{"compound": "monoclinic K₂ZrO₂(O₂)", "space_group": "#15", "method": "ML-r2SCAN shifted to the HSE06 gap", "double refraction at long wavelengths": 0.10}
{"compound": "ScNb2Si", "space_group": "P2/c", "method": "ML-DFT (r2SCAN)", "interband ε2 at 3 eV": 16}
{"compound": "trigonal BaPdO₃", "space_group": "#164", "method": "ML-DFT (r2SCAN)", "effective mass of electrons along the crystallographic c axis [m₀]": 1.1}
{"compound": "triclinic Cs₁₆K₂₄Rb₁₅Te₂₀As₅", "space_group": "#1", "method": "ML-hybrid DFT (HSE06)", "estimated smallest direct band-gap energy Eg,dir [eV]": 1.7}
{"compound": "orthorhombic Y₆PtZn₅", "space_group": "#65", "method": "ML-DFT (r2SCAN)", "largest intraband plasma frequency [eV]": 3.5}
{"compound": "Fe3Co5Ni2O10", "space_group": "Pm", "method": "ML-r2SCAN+U", "vibrational free energy at 50 K [meV/atom]": 59}
{"compound": "monoclinic Ag₂Al₂O₃S", "space_group": "#5", "method": "ML-r2SCAN+rVV10 shifted to the HSE06 gap", "α_dir(589 nm) [per μm]": 0}
{"compound": "tetragonal La₂MgLi₃Al₄", "space_group": "#115", "method": "ML-DFT (r2SCAN)", "density of states at the Fermi energy including spin-orbit interaction [per eV per atom]": 0.42}